ML estimates for materials that may not exist (not first-principles results)

With ML-r²SCAN, we obtain for glassy Hf0.73Al0.21Mg0.06O1.835 (remark: a learned potential made the glass) a static dielectric constant of 16.8.